Formula  Symmetry  Theory  Bare conduction-electron plasma energy E$_{p}$ [eV]
ScMn$_{2}$Sb$_{2}$  I4/mmm  ML-DFT-r2SCAN  2.47
BaCu$_{3}$Al$_{5}$  P6/m  ML-DFT-r2SCAN  4.02
Ca$_{5}$Pt$_{2}$In  I4/mcm  ML-DFT-r2SCAN  2.28
Sm$_{3}$NbN$_{2}$As$_{2}$  P3m1  ML-DFT-r2SCAN  2.30